Estimates from a network trained on simulations for materials that may not exist.

Calculations on ordered Mg0.8Hg0.2Te (space group I-4, #82) with ML-r²SCAN+rVV10 yield an ab-plane effective electron mass of 0.19 m₀.

Calculations on MgZnAs6P6W6O48 (space group R3, #146) with ML-r²SCAN+U yield an ab-plane effective electron mass of 6 m₀.